Estimates, from a fitted model

For each compound: ML-estimated thermal conductivity k [W m⁻¹ K⁻¹]; ML-estimated bulk modulus K [GPa]
TbLaTe3 = 0.95, 52
MnCr2S7 = 3.75, 55
Nd12S = 4.64, 37.3
Cl3N = 1.58, 6.8
Zr0.92Y0.08O1.926 = 3.55, 185
Ag6Mn4Mo3O20 = 1.10, 78
Ba4ZrP4 = 1.12, 39.2
Al0.44Ga0.56As = 14.3, 75